Neural-network predictions for real and hypothetical materials

We ran ML-r2SCAN+rVV10 with HSE06 band edges on arsenic on the germanium site in MnGeO2 in R3m, no. 160 (in the growth that favours it most) (remark: further charges may be stable) and found that its formation energy with Fermi level in mid gap is 1.07 eV.